Approximate values from a learned model for possibly hypothetical materials.

Formula & Symmetry & System & Functional & Remark & Result \\
\hline
Er$_3$Ni$_2$Ga$_4$ & P$\bar{6}$ & - & ML-r2SCAN & - & average speed of sound 2.74 km/s \\
Na$_2$ZnBr$_4$ & P2$_1$/c & - & ML-r²SCAN+U and HSE06 & - & frequency of the strongest IR mode 199 cm^-1 \\
LaPd$_7$Cu$_5$ & Imm2 & - & ML-r2SCAN & - & largest principal value of ω$_p$ 4.01 eV \\
CuRh6Tl & P4/mmm & - & ML-r2SCAN & - & site magnetic moment (max.) 0.46 μB \\
CsCrAs2Se3O4 & C2 & - & ML-r²SCAN+rVV10 & - & density of states effective mass of holes 5.0 m_e \\
K2BaTa2O7 & I4/mmm & - & ML-r2SCAN & - & hole eff. mass (ab plane) 2.51 m_e \\
SrMg$_3$TiN$_4$ & I4$_1$/a & cadmium-for-magnesium substitution (Cd$_\text{Mg}$), at the allowed chemical potentials that minimize its formation energy & ML-r²SCAN with HSE06 band edges & further charges may be stable & formation energy in the -1 charge state with the Fermi level at the valence band maximum 4.34 eV \\
Cr3O & Pm-3n & - & ML-r2SCAN & - & bulk-to-shear modulus ratio 1.29 \\
Ca$_2$RhZn$_3$ & R$\bar{3}$m & - & ML-r2SCAN & - & elastic stiffness constant C$_{44}$ 38.1 GPa \\
AsPtAuB & R3m & - & ML-r2SCAN & - & ħω of the lowest plasmon 15.8 eV \\
Ca$_2$MgSbAs & Cmc2$_1$ & at T = 300 K & ML-r²SCAN+rVV10 & - & frequency below which phonons contribute 50% of κ$_L$ 46.6 cm^-1 \\
Tl4GeTe4 & I-4 & - & ML-r²SCAN+rVV10 & - & Young's modulus 22.1 GPa \\